Output of a DFT surrogate

| formula | space group | functional | remark | result |
|---|---|---|---|---|
| K₃TaS₄ | I4̄3m | ML-r²SCAN+rVV10 | - | estimated smallest direct gap 2.98 eV |
| YCu₃(OH)₆Cl₃ | P1 | ML-r²SCAN | - | ΔH_f (incl. SOC) -1.38 eV per atom |
| Co5CrIr4 | P4/mmm | ML-r²SCAN | - | logarithmic volume derivative of the magnetic moment 1.29 |
| K₃SiF₇ | P4/mbm | ML-r²SCAN | - | electron Fröhlich coupling constant 5.4 |
| Au₂O₅ | R3̄m | ML-r²SCAN | - | cohesive energy 2.78 eV per atom |
| La₂Zn₂NiPd₄Pt₃ | R3̄m | ML-r²SCAN | - | ρλ product along the best axis 20.1 ×10⁻¹⁶ Ω m² |
| MnTiO₃ (0001) on top of Ca₂SiO₄ (100), fit 2 | - | ML-r²SCAN+rVV10 | - | shortest interatomic distance across the interface 2.03 Å |
| Ba6CaZr3Zn6Pd8 | Cmmm | ML-r²SCAN | - | ε_2 at 5 eV excluding the intraband (Drude) term 4.77 |
| Ba2SrGeTe4 | P21/c | ML-r²SCAN+rVV10 and r²SCAN | - | IR intensity summed over all modes 1313 km/mol |
| SiO₂ (101) [I4̄2d] on top of BiSe₂ (100) | - | ML-r²SCAN+rVV10 | - | interface dipole 2.37 eV |
| amorphous Ge75Na17P4B4 oxide | - | ML-r²SCAN with HSE06's shift | a learned potential made the glass; this method failed a lab check | index of refraction (n) for 633 nm light 1.646 |
| Nb2Hf2GdSi3 | P4/mbm | ML-r²SCAN | - | largest atomic magnetic moment 7.3 μB |
| P21212 Pd7Se4(110) on P-6m2 WC(10-11), fit 3 | - | ML-r²SCAN+rVV10 | - | shortest interatomic distance across the interface 2.16 Å |
| Y2Al3Ga3O12 | C2/m | ML-r²SCAN | - | frequency of the highest phonon mode 870 cm⁻¹ |
| Cu₃SiTe | P2/c | ML-r²SCAN+rVV10 | - | spontaneous magnetization 0.010 T |
| GaNiO3 | Pnma | ML-r²SCAN+U | - | average volume per atom 9.30 Å^3/atom |
| BaIrGe₉ | P6₃/mmc | ML-r²SCAN | - | real part of the dielectric function at 633 nm 8.9 |
| In0.25Ga0.75As0.0625Sb0.9375/Al0.25Ga0.75Sb on InAs0.9375Sb0.0625(001) | - | ML-HSE06 with spin–orbit coupling | - | estimated E_g(first layer) 0.357 eV |
| AgScNiF₆ | P312 | ML-r²SCAN+U shifted to the HSE06 gap | - | theoretical maximum power conversion efficiency of a 0.5 μm thick solar cell from direct absorption 0.0 % |
| Sc₉TaAl₃O₂ | C2/m | ML-r²SCAN | - | net magnetization 0.001 μB per atom |
| Ca₃Ge₄ | Cmcm | ML-r²SCAN | - | net magnetization 0.000 μB per atom |
| Os₅GaHg₆ | Immm | ML-r²SCAN | - | C33 165 GPa |
| Cs₄IrAu | I422 | ML-GGA-PBEsol | - | density 5.38 g/cm³ |
| Sc₃Mg₄Al | Immm | ML-r²SCAN | - | ε_2 at 2 eV excluding the intraband (Drude) term 18.3 |